ML-r²SCAN+rVV10 gives F-43m AlAs(111)A on Pm-3m BaZrO3(100), fit 3 (remark: this method failed a lab check) a work of separation W_sep of 1.68 J m⁻². ML-r²SCAN+rVV10 predicts that a Nb₂Se (100)/zinc-blende boron nitride (110) junction (remark: this method failed a lab check) has a work of separation W_sep of 0.97 J m⁻². ML-r²SCAN+rVV10 predicts that a SrGa₄O₇ (001)/scandium vanadate (101) junction (remark: this method failed a lab check) has a work of separation W_sep of 1.51 J m⁻². ML-r²SCAN+rVV10 gives a RuAl₂ (101)/copper (110) junction, fit 3 (remark: this method failed a lab check) a work of separation W_sep of 3.20 J m⁻².